Approximate values from a learned model (not simulated directly)

Calculations on Ir5Si4 in P-1, no. 2 with ML-r²SCAN yield an enthalpy of formation of -0.6 eV/atom.